Estimates, from a fitted model

Thanks — so AgAs$_2$Au has an ML-estimated mean atomic volume of 20.4 Å^3, right?